Estimates for ideal, clean interfaces

- Mo(100)/CaO2(001) stack: estimated r2SCAN+rVV10 (remark: this method failed a lab check: work of separation) work of separation 6.07 J/m²
- R-3 CaSnO3(01-12) on Fm-3m K2Se(111): estimated r2SCAN+rVV10 work of separation 0.48 J/m²
- P4/mmm MnAl(001) on P-43m Cu3NbS4(100): estimated r2SCAN+rVV10 (remark: this method failed a lab check: work of separation) work of separation 1.62 J/m²
- YbSi2(11-21)/LaPt2(111) stack: estimated r2SCAN+rVV10 work of separation 2.81 J/m²
- TbAs(100)/KNO3(11-20) stack: estimated r2SCAN+rVV10 (remark: this method failed a lab check: work of separation) work of separation 0.7 J/m²
- InSb(111)A/Na2PtO2(010) stack: estimated r2SCAN+rVV10 work of separation 0.72 J/m²
- Rh2P(100)/Cs2TeBr6(100) stack: estimated r2SCAN+rVV10 (remark: this method failed a lab check: work of separation) work of separation 0.54 J/m²
- Nb5Si3(110)/HfSi2(001) stack: estimated r2SCAN+rVV10 work of separation 3.53 J/m²